| Crystal | Symmetry | Case | Functional | Defect formation energy [eV] |
|---|---|---|---|---|
| rhombohedral UScN2 | R-3m | neutral V_N, N-rich | ML-r²SCAN | 4.61 |